Estimated by a model fitted to DFT

{"formula": "ZnO", "case": "indium at the zinc position neighboring boron at the zinc position", "xc": "ML-estimated HSE", "binding energy (isolated defects minus complex) for neutral defects [eV]": -0.36}
{"formula": "bixbyite Y2O3", "case": "nitrogen-phosphorus pair (N(i)–P(Y))", "xc": "ML-HSE", "remark": "shallow levels aren't counted", "charge-state transition level (-3/-1) referenced to the VBM [eV]": 4.49}